Every entry in this file is a machine-learned estimate of what the listed functional would return, not a calculated or measured result. Some random noise has been added.

With exchange and correlation described by ML-r2SCAN, the work of separation for the Tl(0001)/rutile-type MgF2(101) boundary decorated with chromium at a dose of 6.9e14 cm^-2 (remark: not checked against measurements) is 0.4 J/m^2.
For the relaxed separation energy per unit area for the Ru(0001)/litharge-type PbO(001) interface with oxygen at a coverage of 0.20 ML (remark: this method failed a lab check: a work of adhesion's change between two substrates), the ML-r2SCAN+rVV10 value is about 1.2 J/m^2.
Modelling the Sn(100)/Mo-terminated CuAl2-type Mo2B(001) stack with 1.0e15 atoms/cm² of boron between the layers (remark: not checked against measurements) with ML-r2SCAN, one finds that the impurity-modified work of separation is 1.4 J/m^2.
For the interface between Sb(0001) and K2NiF4-type Sr2TiO4(001) containing 6.7 atoms of fluorine per square nanometre (remark: not checked against measurements), we find the ML-r2SCAN work of separation (relaxed, with the impurity staying on whichever surface gives the lower energy) to be about 0.48 J/m^2.
For Ir(111) in contact with Ti-terminated 211 MAX-type Ti2AlN(0001) across an interface containing 3/4 ML of oxygen (remark: not checked against measurements), ML-r2SCAN gives the relaxed separation work (lower of the values for leaving the impurity on the film or on the substrate) as 0.05 J/m^2.
